{"formula": "BiMgLa2", "sg": "#123", "xc": "ML-r2SCAN+rVV10", "reflectivity at 650 nm [%]": 51}
{"formula": "SnCu2Na", "sg": "#164", "xc": "ML-r2SCAN+rVV10", "reflectivity at 650 nm [%]": 54}
{"formula": "Zr4YN4", "sg": "#87", "xc": "ML-DFT (r2SCAN)", "reflectivity at 650 nm [%]": 63}
{"formula": "NiPd3Zn", "sg": "C2/m", "xc": "ML-DFT (r2SCAN)", "reflectivity at 650 nm [%]": 66}
{"formula": "Si4Ni2B2RuAu", "sg": "#12", "xc": "ML-DFT (r2SCAN)", "reflectivity at 650 nm [%]": 50}
{"formula": "BiLaSr", "sg": "#129", "xc": "ML-r2SCAN+rVV10", "reflectivity at 650 nm [%]": 35}
{"formula": "AgNiTe4", "sg": "P2/m", "xc": "ML-r2SCAN+rVV10", "reflectivity at 650 nm [%]": 72}
{"formula": "Pb2Rh2Fe5V2AlCa", "sg": "#115", "xc": "ML-DFT (r2SCAN)", "reflectivity at 650 nm [%]": 56}
{"formula": "La4GeSb2Se", "sg": "#10", "xc": "ML-r2SCAN+rVV10", "reflectivity at 650 nm [%]": 33}
{"formula": "Al11Cu5Li16", "sg": "#216", "xc": "ML-DFT (r2SCAN)", "reflectivity at 650 nm [%]": 70}
{"formula": "SmSbAsZr", "sg": "#129", "xc": "ML-DFT (r2SCAN)", "reflectivity at 650 nm [%]": 40}
{"formula": "Ti10Hf", "sg": "#12", "xc": "ML-DFT (r2SCAN)", "reflectivity at 650 nm [%]": 58}
{"formula": "Ir6Si5B2", "sg": "P-62m", "xc": "ML-DFT (r2SCAN)", "reflectivity at 650 nm [%]": 43}
{"formula": "Y2ZrTe4", "sg": "C2/m", "xc": "ML-r2SCAN+rVV10", "reflectivity at 650 nm [%]": 29}
{"formula": "CuVTiMn", "sg": "#216", "xc": "ML-DFT (r2SCAN)", "reflectivity at 650 nm [%]": 55}
{"formula": "Co6SiSnPd5Pt2", "sg": "Fmmm", "xc": "ML-DFT (r2SCAN)", "reflectivity at 650 nm [%]": 63}
{"formula": "GaSnTaS5", "sg": "P-3", "xc": "ML-r2SCAN+rVV10", "reflectivity at 650 nm [%]": 33}
{"formula": "CaAl5Cu2Si5Ni15", "sg": "Pmm2", "xc": "ML-DFT (r2SCAN)", "reflectivity at 650 nm [%]": 59}
{"formula": "ScZn12", "sg": "I4/mmm", "xc": "ML-DFT (r2SCAN)", "reflectivity at 650 nm [%]": 60}
{"formula": "Zn2InCu2Pt7Rh8", "sg": "P4/mmm", "xc": "ML-DFT (r2SCAN)", "reflectivity at 650 nm [%]": 72}
{"formula": "Ga2IrSc2", "sg": "#127", "xc": "ML-DFT (r2SCAN)", "reflectivity at 650 nm [%]": 46}
{"formula": "Ga3AuLa", "sg": "#119", "xc": "ML-DFT (r2SCAN)", "reflectivity at 650 nm [%]": 57}
{"formula": "Mg2Zr2Si2Ni3Ag", "sg": "#8", "xc": "ML-DFT (r2SCAN)", "reflectivity at 650 nm [%]": 51}
{"formula": "SrPtAl5", "sg": "P-3m1", "xc": "ML-DFT (r2SCAN)", "reflectivity at 650 nm [%]": 57}
{"formula": "InMgZn", "sg": "C2/m", "xc": "ML-DFT (r2SCAN)", "reflectivity at 650 nm [%]": 81}
{"formula": "Y14FeRu3Se4", "sg": "P21/c", "xc": "ML-DFT (r2SCAN)", "reflectivity at 650 nm [%]": 47}
{"formula": "CoIr2Rh4La2", "sg": "#139", "xc": "ML-DFT (r2SCAN)", "reflectivity at 650 nm [%]": 63}
{"formula": "Au3Ru7Ta2Mg11", "sg": "#1", "xc": "ML-DFT (r2SCAN)", "reflectivity at 650 nm [%]": 56}
{"formula": "Ni9Al6Si10", "sg": "Imm2", "xc": "ML-DFT (r2SCAN)", "reflectivity at 650 nm [%]": 44}
{"formula": "GdSi3", "sg": "#166", "xc": "ML-DFT (r2SCAN)", "reflectivity at 650 nm [%]": 61}
{"formula": "Ir3MgHf2", "sg": "#164", "xc": "ML-DFT (r2SCAN)", "reflectivity at 650 nm [%]": 52}
{"formula": "RhNb4Ti4", "sg": "#139", "xc": "ML-DFT (r2SCAN)", "reflectivity at 650 nm [%]": 64}